Estimates for ideal, clean interfaces

formula & functional & remark & work of separation W_sep [J m⁻²] \\
\hline
orthorhombic NiSi(111)/hexagonal Cr2AlC(0001) junction & estimated r2SCAN+rVV10 & - & 4.99 \\
cubic LaPd3(111)/hexagonal MoTe2(0001) junction & estimated r2SCAN+rVV10 & this method failed a lab check: work of separation & 1.28 \\